# Properties predicted by machine learning for materials that may not exist

When crystalline LaWC$_{2}$ deposited on a-Al$_{2}$O$_{3}$ is calculated with ML-r2SCAN (remark: a learned potential made the glass), the rigid work of separation is 2.27 J/m^2.
When W$_{3}$Zr deposited on a-ZrO$_{2}$, interfacial oxygen 7 nm⁻² is calculated with ML-r2SCAN (remark: a learned potential made the glass), the rigid work of separation is 3.25 J/m^2.
We ran ML-r2SCAN on Ba$_{3}$La deposited on a-Al$_{2}$O$_{3}$ (remark: a learned potential made the glass) and found that its rigid work of separation is 2.64 J/m^2.
When HfAg on amorphous SiO2 is calculated with ML-r2SCAN (remark: a learned potential made the glass), the rigid work of separation is 0.86 J/m^2.
We ran ML-r2SCAN on CaMn deposited on a-Al$_{2}$O$_{3}$ (remark: a learned potential made the glass) and found that its rigid work of separation is 2.49 J/m^2.
We ran ML-r2SCAN on AlPt on amorphous HfSiO4 with 7 O/nm² between them (remark: a learned potential made the glass) and found that its rigid work of separation is 2.37 J/m^2.
When WRe deposited on a-Al$_{2}$O$_{3}$ is calculated with ML-r2SCAN (remark: a learned potential made the glass), the rigid work of separation is 2.50 J/m^2.
We ran ML-r2SCAN on crystalline Sn3Nb on amorphous Al2O3 (remark: a learned potential made the glass) and found that its rigid work of separation is 0.57 J/m^2.
We ran ML-r2SCAN on MnSi deposited on a-ZrO$_{2}$ (remark: a learned potential made the glass) and found that its rigid work of separation is 1.39 J/m^2.
When largely disordered Zn$_{3}$Ca deposited on a-ZrO$_{2}$ is calculated with ML-r2SCAN (remark: a learned potential made the glass), the rigid work of separation is 2.61 J/m^2.
When BeTi deposited on a-HfO$_{2}$ is calculated with ML-r2SCAN (remark: a learned potential made the glass), the rigid work of separation is 3.90 J/m^2.
We ran ML-r2SCAN on crystalline Zr$_{3}$HfC$_{4}$ deposited on a-HfSiO$_{4}$ (remark: a learned potential made the glass) and found that its rigid work of separation is 1.25 J/m^2.
We ran ML-r2SCAN on Mo$_{3}$Ga deposited on a-SiO$_{2}$ (remark: a learned potential made the glass) and found that its rigid work of separation is 0.64 J/m^2.
We ran ML-r2SCAN on Ir$_{3}$Sr deposited on a-ZrO$_{2}$ (remark: a learned potential made the glass) and found that its rigid work of separation is 2.34 J/m^2.
We ran ML-r2SCAN on HfMo deposited on a-Al$_{2}$O$_{3}$ (remark: a learned potential made the glass) and found that its rigid work of separation is 3.45 J/m^2.
When Mg$_{3}$Pt deposited on a-HfO$_{2}$, interfacial oxygen 2 nm⁻² is calculated with ML-r2SCAN (remark: a learned potential made the glass), the rigid work of separation is 2.94 J/m^2.
We ran ML-r2SCAN on largely disordered Al$_{3}$Ir deposited on a-HfO$_{2}$ (remark: a learned potential made the glass) and found that its rigid work of separation is 2.64 J/m^2.
When crystalline Hf3Nb on amorphous Al2O3 is calculated with ML-r2SCAN (remark: a learned potential made the glass), the rigid work of separation is 4.08 J/m^2.
When crystalline V$_{3}$NbC$_{4}$ deposited on a-ZrO$_{2}$, interfacial oxygen 4.5 nm⁻² is calculated with ML-r2SCAN (remark: a learned potential made the glass), the rigid work of separation is 3.46 J/m^2.
When crystalline Hf3Re on amorphous Al2O3 is calculated with ML-r2SCAN (remark: a learned potential made the glass), the rigid work of separation is 4.08 J/m^2.
We ran ML-r2SCAN on MoIr on amorphous HfO2 (remark: a learned potential made the glass) and found that its rigid work of separation is 2.80 J/m^2.
When crystalline V$_{3}$Al deposited on a-Al$_{2}$O$_{3}$, interfacial oxygen 2 nm⁻² is calculated with ML-r2SCAN (remark: a learned potential made the glass), the rigid work of separation is 2.47 J/m^2.
When crystalline Zr$_{3}$CaN$_{4}$ deposited on a-Al$_{2}$O$_{3}$, interfacial oxygen 2 nm⁻² is calculated with ML-r2SCAN (remark: a learned potential made the glass), the rigid work of separation is 3.34 J/m^2.
We ran ML-r2SCAN on Bi$_{3}$Zr deposited on a-ZrO$_{2}$, interfacial oxygen 4.5 nm⁻² (remark: a learned potential made the glass) and found that its rigid work of separation is 3.17 J/m^2.
When largely disordered SrTa deposited on a-HfSiO$_{4}$ is calculated with ML-r2SCAN (remark: a learned potential made the glass), the rigid work of separation is 2.99 J/m^2.
When crystalline NbTc on amorphous Al2O3 with 7 O/nm² between them is calculated with ML-r2SCAN (remark: a learned potential made the glass), the rigid work of separation is 2.19 J/m^2.
We ran ML-r2SCAN on Pb$_{3}$La deposited on a-HfO$_{2}$ (remark: a learned potential made the glass) and found that its rigid work of separation is 1.66 J/m^2.
When NbTc deposited on a-HfSiO$_{4}$ is calculated with ML-r2SCAN (remark: a learned potential made the glass), the rigid work of separation is 1.94 J/m^2.
We ran ML-r2SCAN on Au$_{3}$Ti deposited on a-Al$_{2}$O$_{3}$ (remark: a learned potential made the glass) and found that its rigid work of separation is 1.43 J/m^2.
We ran ML-r2SCAN on Mn3Sr on amorphous ZrO2 with 4.5 O/nm² between them (remark: a learned potential made the glass) and found that its rigid work of separation is 2.82 J/m^2.
When Nb$_{3}$Y deposited on a-ZrO$_{2}$, interfacial oxygen 7 nm⁻² is calculated with ML-r2SCAN (remark: a learned potential made the glass), the rigid work of separation is 3.56 J/m^2.
When crystalline Sc$_{3}$Zr deposited on a-HfO$_{2}$ is calculated with ML-r2SCAN (remark: a learned potential made the glass), the rigid work of separation is 4.42 J/m^2.